Pb3Mg3(TeO6)(SO4)2 (P321) was studied in ML-DFT (r2SCAN), where its polaron effective mass m*_p (electron) equals 1.50 mₑ.
Within ML-DFT (r2SCAN), Cd5Ta4O15 (P-3m1) is found to have a polaron effective mass m*_p (electron) of 0.60 mₑ.
SrNbSbO6 (P312) was studied in ML-DFT (r2SCAN), where its polaron effective mass m*_p (electron) equals 1.74 mₑ.
NaGdSe2 (R-3m) was studied in ML-r2SCAN+rVV10 and r2SCAN, where its polaron effective mass m*_p (electron) equals 0.79 mₑ.
AgIn5Te4S4 (P-42m) was studied in ML-r2SCAN+rVV10 and r2SCAN, where its polaron effective mass m*_p (electron) equals 0.149 mₑ.
SrAgSmTe3 (P2_1/m) was studied in ML-r2SCAN+rVV10 and r2SCAN, where its polaron effective mass m*_p (electron) equals 0.56 mₑ.
Within ML-DFT (r2SCAN), Mg2HgS3 (Fdd2) is found to have a polaron effective mass m*_p (electron) of 0.309 mₑ.
Rb2Sc2Sn4O11 (P-6c2) was studied in ML-DFT (r2SCAN), where its polaron effective mass m*_p (electron) equals 0.77 mₑ.
Within ML-DFT (r2SCAN), LuSc2In3Te3O18 (P-1) is found to have a polaron effective mass m*_p (electron) of 0.52 mₑ.
Within ML-r2SCAN+rVV10 and r2SCAN, CsErCdTe3 (Cmcm) is found to have a polaron effective mass m*_p (electron) of 0.75 mₑ.
Ca2ScAlO5 (Ima2) was studied in ML-DFT (r2SCAN), where its polaron effective mass m*_p (electron) equals 1.22 mₑ.
Within ML-DFT (r2SCAN), Ni3Sn5Bi6Pb2O24 (P-42_1c) is found to have a polaron effective mass m*_p (electron) of 1.13 mₑ.
Within ML-DFT (r2SCAN), ScTm(PO4)2 (I-4m2) is found to have a polaron effective mass m*_p (electron) of 9.3 mₑ.
CuTeAuSeO7 (P-1) was studied in ML-DFT (r2SCAN), where its polaron effective mass m*_p (electron) equals 3.70 mₑ.
Within ML-DFT (r2SCAN), Pr2(CN2)3 (C2/m) is found to have a polaron effective mass m*_p (electron) of 1.78 mₑ.
Within ML-DFT (r2SCAN), H3AsO4 (Pmn2_1) is found to have a polaron effective mass m*_p (electron) of 0.88 mₑ.
Within ML-DFT (r2SCAN), K3NdZnHg2S (Pnma) is found to have a polaron effective mass m*_p (electron) of 1.12 mₑ.
CuBeS2 (I-42d) was studied in ML-DFT (r2SCAN), where its polaron effective mass m*_p (electron) equals 0.95 mₑ.
Within ML-DFT (r2SCAN), LuO(OK) (Pmn2_1) is found to have a polaron effective mass m*_p (electron) of 0.74 mₑ.
ordered In0.5Ga1.5O3 (Cm) was studied in ML-DFT (r2SCAN), where its polaron effective mass m*_p (electron) equals 0.358 mₑ.
lithium cobalt phosphate (C2/c) was studied in ML-r2SCAN+U, where its polaron effective mass m*_p (electron) equals 10.1 mₑ.
Within ML-DFT (r2SCAN), GdCrO3 (Pnma) is found to have a polaron effective mass m*_p (electron) of 2.57 mₑ.
Within ML-DFT (r2SCAN), ScSrSn (F-43m) is found to have a polaron effective mass m*_p (electron) of 0.67 mₑ.
Within ML-DFT (r2SCAN), Sc5Y3O12 (I212121) is found to have a polaron effective mass m*_p (electron) of 1.42 mₑ.